| crystal | symmetry | method | vibrational Helmholtz free energy at 100 K [meV atom⁻¹] |
|---|---|---|---|
| Fe2 O6 Pt1 | P4₂/mnm | ML-r2SCAN meta-GGA | 67.6 |